Values estimated by a neural network for materials that may not exist:

orthorhombic AuSn4(001) on top of cubic Ge(111), fit 2 by ML-r2SCAN+rVV10 with HSE06 band edges (remark: this method failed a lab check) => Schottky barrier Φ_n 0.70 eV
I4/mmm ZrAl3(001) on Fm-3m SrF2(111) by ML-r2SCAN+rVV10 with HSE06 band edges (remark: this method failed a lab check) => Schottky barrier Φ_n 2.20 eV
orthorhombic Cu2SnTe3(010) on top of monoclinic NdCuS2(001) by ML-r2SCAN+rVV10 with HSE06 band edges (remark: this method failed a lab check; 4f levels left out) => Schottky barrier Φ_n 0.89 eV
cubic LiTl(110) on top of tetragonal GeO2(101), fit 3 by ML-r2SCAN+rVV10 with HSE06 band edges (remark: this method failed a lab check) => Schottky barrier Φ_n 0.42 eV
hexagonal TaB2(10-12) on top of monoclinic Al2O3(100), fit 2 by ML-r2SCAN+rVV10 with HSE06 band edges (remark: this method failed a lab check) => Schottky barrier Φ_n 1.92 eV
cubic Al(111) on top of tetragonal CuPN2(110) by ML-r2SCAN+rVV10 with HSE06 band edges (remark: this method failed a lab check) => Schottky barrier Φ_n 1.91 eV
Pm-3m ScAl3(100) on Fm-3m MnS(100) by ML-r2SCAN+rVV10 with HSE06 band edges (remark: this method failed a lab check) => Schottky barrier Φ_n 1.24 eV
hexagonal Zr(0001) on top of cubic GaP(100) by ML-r2SCAN+rVV10 with HSE06 band edges (remark: this method failed a lab check) => Schottky barrier Φ_n 1.39 eV
orthorhombic NiSi(111) on top of hexagonal InN(0001)A by ML-r2SCAN+rVV10 with HSE06 band edges (remark: this method failed a lab check) => Schottky barrier Φ_n -0.67 eV
tetragonal Ir3Si(001) on top of tetragonal HfSiO4(100) by ML-r2SCAN+rVV10 with HSE06 band edges (remark: this method failed a lab check) => Schottky barrier Φ_n 3.05 eV
monoclinic ZrTe3(10-1) on top of hexagonal In2Se3(10-10) by ML-r2SCAN+rVV10 with HSE06 band edges (remark: this method failed a lab check) => Schottky barrier Φ_n 0.69 eV
cubic Cu3Au(110) on top of hexagonal AlN(10-10), fit 4 by ML-r2SCAN+rVV10 with HSE06 band edges (remark: this method failed a lab check) => Schottky barrier Φ_n 3.12 eV
P63/mmc Hf(0001) on P4/nmm LiOH(001) by ML-r2SCAN+rVV10 with HSE06 band edges (remark: this method failed a lab check) => Schottky barrier Φ_n 1.24 eV
hexagonal Ru(0001) on top of cubic Lu2O3(110) by ML-r2SCAN+rVV10 with HSE06 band edges (remark: this method failed a lab check) => Schottky barrier Φ_n 2.32 eV
rhombohedral Bi(01-12) on top of orthorhombic BaCu2S2(001) by ML-r2SCAN+rVV10 with HSE06 band edges (remark: this method failed a lab check) => Schottky barrier Φ_n 1.41 eV
cubic NbN(100) on top of hexagonal AlN(10-10), fit 2 by ML-r2SCAN+rVV10 with HSE06 band edges (remark: this method failed a lab check) => Schottky barrier Φ_n 2.72 eV